Estimates, from a fitted model

For each compound: ML-estimated thermal conductivity [W/(m K)]; ML-estimated Debye characteristic temperature [K]
Cu₃NbS₃.₇₄Se₀.₂₆: 3.31, 290
SbSiSe₃: 1.15, 200
strontium barium sulfide SrBa₅S₆: 2.66, 250
Cmmm Ca₄S₃Se: 8.5, 400
Tm3LuO6: 6.8, 380
dithallium trisulfide (Tl₂S₃) (Ia3̄): 0.74, 140
Cu2GeS2.7Se0.3: 1.35, 310
Mn₀.₉₇Fe₀.₀₁₉Sc₀.₀₀₁Mg₀.₀₀₅CO₃: 4.58, 520
gadolinium indium oxide Gd₃InO₆: 4.43, 370
copper(II) titanate (CuTiO₃): 4.08, 450
nickel tin phosphide NiSn₃P₄ (I4̄2m): 13.6, 310
indium gallium oxide In₃Ga₅O₁₂: 11.0, 500
Sc₁.₀₁Yb₀.₉₉Si₂O₇: 4.93, 560
Tb0.04Pr0.96B5.87: 65, 670
Ce-Ni-Pd compound Ce₂Ni₂Pd: 5.9, 200
Zn0.78Be0.22Se: 5.4, 300
holmium nickel oxide Ho₁.₉₆Ni₀.₀₄O₃: 7.1, 400
P-1 Bi2W6O21: 1.82, 300
CsCu(NO2)3: 1.47, 220
Mn0.95PPd0.05Se3: 6.2, 190
strontium trisulfide (SrS₃) (P4̄2₁m): 1.82, 290
tin lead tungsten selenide SnPbW₂Se₆: 1.11, 180
scandium lutetium hydride Sc₀.₉₅Lu₀.₀₅H₃: 7.6, 660
Dy2CuO4: 6.5, 380
lithium bismuth selenide LiBiSe₂: 0.81, 200
Na₅SbSeS₄: 0.81, 230
Ge0.14Sn0.86Bi2Te4: 0.68, 150
CrTeS₄: 2.04, 250
hafnium nickel silicide HfNiSi: 7.5, 440
Ia-3d Y3In5O12: 7.1, 460
thallium nickel telluride TlNi₉Te₅: 9.7, 230
lithium palladium oxide LiPdO: 19.3, 340